compound, theory, remark, interlayer separation energy [J/m^2]
2L-CrTiTe₃, ML-r2SCAN+rVV10, this method failed a lab check, 0.34
2L-SiP, ML-r2SCAN+rVV10, this method failed a lab check, 0.25
2L-Ta₂Te, ML-r2SCAN+rVV10, this method failed a lab check, 0.52
2L-FeO(OH), ML-r2SCAN+rVV10, this method failed a lab check, 0.91
2L-TiNbTe₄, ML-r2SCAN+rVV10, this method failed a lab check, 0.37
2L-MnS, ML-r2SCAN+rVV10, this method failed a lab check, 0.38
2L-LuAgP₂Se₆, ML-r2SCAN+rVV10, this method failed a lab check, 0.26
2L-LuHCl, ML-r2SCAN+rVV10, this method failed a lab check, 0.24
bilayer LaGeI, ML-r2SCAN+rVV10, this method failed a lab check, 0.23
bilayer IrCdTe4, ML-r2SCAN+rVV10, this method failed a lab check, 0.62
2L-CoAsS₃, ML-r2SCAN+rVV10, this method failed a lab check, 0.35
bilayer Zr2SiPS2, ML-r2SCAN+rVV10, this method failed a lab check, 0.41